Values estimated by a neural network for possibly hypothetical materials (not simulated directly):

ML-r²SCAN predicts that Mg5Pt2Co5 in C2/m has a free-carrier plasma frequency of 4.18 eV.
ML-r²SCAN predicts that Sc2CrSi2 in C2/m has a free-carrier plasma frequency of 1.41 eV.